Machine-learning estimates, not calculations

When a defect chalcopyrite ZnAl2Te4(100)/orthorhombic YCuS2(100) junction is calculated with estimated r2SCAN+rVV10, the ideal work of separation is 0.21 J/m2.